ML estimates for materials that may not exist (not calculations):

ML-DFT (r2SCAN) run on a-Zn0.62Na0.28Sn0.1O0.96 (remark: a learned potential made the glass) finished: static dielectric constant = 11.4
ML-DFT (r2SCAN) run on a-Zr0.35N0.55H0.1 (ρ = 2.816 g/cm³) (remark: a learned potential made the glass) finished: static dielectric constant = 22.1
ML-DFT (r2SCAN) run on amorphous Sn73Ga20Zr7 oxide (remark: a learned potential made the glass) finished: static dielectric constant = 14.6
ML-DFT (r2SCAN) run on a-Sc0.39La0.3Si0.31O1.65 (remark: a learned potential made the glass) finished: static dielectric constant = 15.9
ML-DFT (r2SCAN) run on a-Al0.51Si0.27Y0.22O1.64 (remark: a learned potential made the glass) finished: static dielectric constant = 9.0
ML-DFT (r2SCAN) run on amorphous Nb41Mo47H12 at 2.130 g/cm³ (remark: a learned potential made the glass) finished: static dielectric constant = 16.9
ML-DFT (r2SCAN) run on a-Y0.7Ca0.3O1.35 (remark: a learned potential made the glass) finished: static dielectric constant = 16.6
ML-DFT (r2SCAN) run on a-In0.6Sr0.4O1.3 (remark: a learned potential made the glass) finished: static dielectric constant = 14.4
ML-DFT (r2SCAN) run on amorphous Si54Fe35P11 oxide (remark: a learned potential made the glass) finished: static dielectric constant = 5.70
ML-DFT (r2SCAN) run on amorphous aluminum silicon oxynitride (Si/(Al+Si) = 0.46, N/(N+O) = 0.18) (remark: a learned potential made the glass) finished: static dielectric constant = 7.07
ML-DFT (r2SCAN) run on a-Si0.66N0.09O0.06H0.19 (ρ = 2.040 g/cm³) (remark: a learned potential made the glass) finished: static dielectric constant = 10.9
ML-DFT (r2SCAN) run on amorphous In48Y42Ga10 oxide (remark: a learned potential made the glass) finished: static dielectric constant = 16.8
ML-DFT (r2SCAN) run on amorphous Nb44Hf36P20 oxynitride with 8% N (remark: a learned potential made the glass) finished: static dielectric constant = 16.2
ML-DFT (r2SCAN) run on a-Mg0.79Si0.16Al0.05O1.19 (remark: a learned potential made the glass) finished: static dielectric constant = 9.1
ML-DFT (r2SCAN) run on amorphous Si53Fe30Y17 oxide (remark: a learned potential made the glass) finished: static dielectric constant = 8.3
ML-DFT (r2SCAN) run on a-La0.74Si0.26O1.63 (remark: a learned potential made the glass) finished: static dielectric constant = 20.2